Estimated by a model fitted to DFT

| formula | system | functional | Eb for Fermi level at the host's own trapped hole's level (positive = bound) [eV] |
|---|---|---|---|
| monoclinic hafnium oxide | C_i–Ta_Hf | ML-predicted HSE06 | -0.8 |